Properties predicted by machine learning (not first-principles results):

ML-r2SCAN, quasi-harmonic to first order run on MgSnO3 (magnesium metastannate) (space group Cmcm) finished: mean linear thermal expansion at 300 K by r2SCAN = 12 10⁻⁶/K
ML-r2SCAN+rVV10 run on amorphous Al86Ni14 oxynitride with 26% N (remark: a learned potential made the glass) finished: density = 3.4 g/cm³
ML-r2SCAN run on Cd2GeO4 (cadmium orthogermanate) (space group Imma) finished: formation energy = -1.5 eV per atom
ML-r2SCAN run on Hf2Mo(01-12) surface (space group P-3m1) finished: surface energy = 2.0 J/m²
ML-r2SCAN run on LiTiAgGe2 (space group P3m1) finished: plasma energy in r2SCAN = 2.9 eV
ML-r2SCAN run on Tl-doped Ir at 600 K finished: free energy of segregation to grain boundaries = -1.1 eV
ML-r2SCAN run on WCuB glass (atomic ratio W:Cu:B = 52:33:15) (remark: a learned potential made the glass) finished: density = 14.9 g/cm³
ML-r2SCAN+rVV10 run on monolayer PbI2 on Ti3C2Cl2 finished: unrelaxed work of separation = 0.2 J/m²
ML-HSE06+SOC run on In0.125Al0.3125Ga0.5625N/In0.3125Al0.375Ga0.3125N, strained to ZnO (0001) (remark: this method failed a lab check) finished: hole barrier from the first layer into the second = -0.2 eV
ML-r2SCAN+rVV10 run on Na2Sr7TeO11 (space group P21) finished: mean lattice thermal conductivity with one isotope of each element at 300 K by the Boltzmann equation in r2SCAN = 2.2 W/(m K)
ML-r2SCAN run on MnGeSi2N5 (space group Cm) (remark: without LO-TO splitting) finished: highest zone-center phonon frequency = 1012 cm⁻¹
ML-HSE06 on a learned potential's paths run on Ba2Sr2Sb2Se2O3 (space group P21), Ba_i migration, ion charge: 2, path: the easiest finished: migration barrier = 0.6 eV